Approximate values from a learned model for known or invented materials (not first-principles results):

formula; space group; method; result
MnSe; F-43m, #216; ML-r²SCAN, quasi-harmonic to first order; r²SCAN orientation-averaged coefficient of linear thermal expansion at 300 K 3.2 ×10⁻⁶ K⁻¹
CaNiO2; R-3m, #166; ML-r²SCAN, quasi-harmonic to first order; r²SCAN orientation-averaged coefficient of linear thermal expansion at 300 K 11.4 ×10⁻⁶ K⁻¹
Hf2SiNi3O12; P2/c, #13; ML-r²SCAN, quasi-harmonic to first order; r²SCAN orientation-averaged coefficient of linear thermal expansion at 300 K 5.2 ×10⁻⁶ K⁻¹
Co3NiP8; Pm-3n, #223; ML-r²SCAN, quasi-harmonic to first order; r²SCAN orientation-averaged coefficient of linear thermal expansion at 300 K 7.6 ×10⁻⁶ K⁻¹
NaH14C9N2O7; P21, #4; ML-r²SCAN, quasi-harmonic to first order; r²SCAN orientation-averaged coefficient of linear thermal expansion at 300 K 20.5 ×10⁻⁶ K⁻¹
GaAsO4; P2/c, #13; ML-r²SCAN; direction-averaged coefficient of linear thermal expansion (CLTE) at 300 K 6.3 ×10⁻⁶ K⁻¹
orthorhombic CaGe2O5; -; ML-r²SCAN; direction-averaged coefficient of linear thermal expansion (CLTE) at 300 K 7.0 ×10⁻⁶ K⁻¹
W5Sb4; P63/mcm, #193; ML-r²SCAN; direction-averaged coefficient of linear thermal expansion (CLTE) at 300 K 8.9 ×10⁻⁶ K⁻¹
Mo4OsSi3; P-6m2, #187; ML-r²SCAN, quasi-harmonic to first order; r²SCAN orientation-averaged coefficient of linear thermal expansion at 300 K 6.5 ×10⁻⁶ K⁻¹
Mn3BeN; Cmcm, #63; ML-r²SCAN, quasi-harmonic to first order; r²SCAN orientation-averaged coefficient of linear thermal expansion at 300 K 11.8 ×10⁻⁶ K⁻¹
Mn3Co2Si2GeAu; P-3m1; ML-r²SCAN; direction-averaged coefficient of linear thermal expansion (CLTE) at 300 K 14.4 ×10⁻⁶ K⁻¹
NbC2; I4/mmm, #139; ML-r²SCAN; direction-averaged coefficient of linear thermal expansion (CLTE) at 300 K 5.9 ×10⁻⁶ K⁻¹
Ra8Ga8O19; C2/m, #12; ML-r²SCAN, quasi-harmonic to first order; r²SCAN orientation-averaged coefficient of linear thermal expansion at 300 K 10.0 ×10⁻⁶ K⁻¹
V4CrIr3PdW5; Cmmm, #65; ML-r²SCAN, quasi-harmonic to first order; r²SCAN orientation-averaged coefficient of linear thermal expansion at 300 K 6.6 ×10⁻⁶ K⁻¹
Mg2ZrO4; Pbam, #55; ML-r²SCAN; direction-averaged coefficient of linear thermal expansion (CLTE) at 300 K 11.2 ×10⁻⁶ K⁻¹
Sc32AlTe16P12C3; R-3m; ML-r²SCAN, quasi-harmonic to first order; r²SCAN orientation-averaged coefficient of linear thermal expansion at 300 K 11.2 ×10⁻⁶ K⁻¹
LaGaTeO6; P6322, #182; ML-r²SCAN, quasi-harmonic to first order; r²SCAN orientation-averaged coefficient of linear thermal expansion at 300 K 4.5 ×10⁻⁶ K⁻¹
SrCu6C6Se9; P1, #1; ML-r²SCAN; direction-averaged coefficient of linear thermal expansion (CLTE) at 300 K 12.4 ×10⁻⁶ K⁻¹
Ti3Sn3CN; C2221, #20; ML-r²SCAN, quasi-harmonic to first order; r²SCAN orientation-averaged coefficient of linear thermal expansion at 300 K 10.2 ×10⁻⁶ K⁻¹
Zr2TaGa3C6; P-1, #2; ML-r²SCAN; direction-averaged coefficient of linear thermal expansion (CLTE) at 300 K 6.9 ×10⁻⁶ K⁻¹
FeV2O6; P42nm, #102; ML-r²SCAN, quasi-harmonic to first order; r²SCAN orientation-averaged coefficient of linear thermal expansion at 300 K 8.6 ×10⁻⁶ K⁻¹
MoB2O6; C2/m, #12; ML-r²SCAN+U; direction-averaged coefficient of linear thermal expansion (CLTE) at 300 K 14.3 ×10⁻⁶ K⁻¹
YFeSi2; P21/m, #11; ML-r²SCAN; direction-averaged coefficient of linear thermal expansion (CLTE) at 300 K 9.1 ×10⁻⁶ K⁻¹
Si9Sb7C4; Pnnm, #58; ML-r²SCAN; direction-averaged coefficient of linear thermal expansion (CLTE) at 300 K 5.5 ×10⁻⁶ K⁻¹
Mg43Zn7SiAg7Rh2; I4/mmm, #139; ML-r²SCAN; direction-averaged coefficient of linear thermal expansion (CLTE) at 300 K 18.1 ×10⁻⁶ K⁻¹
SrGa2O4; P21/m, #11; ML-r²SCAN, quasi-harmonic to first order; r²SCAN orientation-averaged coefficient of linear thermal expansion at 300 K 8.8 ×10⁻⁶ K⁻¹
Ba3SiO5; I4/mcm, #140; ML-r²SCAN; direction-averaged coefficient of linear thermal expansion (CLTE) at 300 K 14.8 ×10⁻⁶ K⁻¹
VS; P63/mmc, #194; ML-r²SCAN+rVV10; direction-averaged coefficient of linear thermal expansion (CLTE) at 300 K 9.6 ×10⁻⁶ K⁻¹
RaTiO3; Cc; ML-r²SCAN, quasi-harmonic to first order; r²SCAN orientation-averaged coefficient of linear thermal expansion at 300 K 11.5 ×10⁻⁶ K⁻¹
CaRu3P2; P6/mmm, #191; ML-r²SCAN+rVV10, quasi-harmonic to first order; r²SCAN orientation-averaged coefficient of linear thermal expansion at 300 K 8.5 ×10⁻⁶ K⁻¹
tetragonal Pt2Si; -; ML-r²SCAN, quasi-harmonic to first order; r²SCAN orientation-averaged coefficient of linear thermal expansion at 300 K 8.3 ×10⁻⁶ K⁻¹
MgB9Se; R-3m, #166; ML-r²SCAN; direction-averaged coefficient of linear thermal expansion (CLTE) at 300 K 4.9 ×10⁻⁶ K⁻¹